Machine-learning estimates, not calculations

anatase TiO2, mobile interstitial P with charge -1 | estimated r2SCAN | activation energy for migration 1.42 eV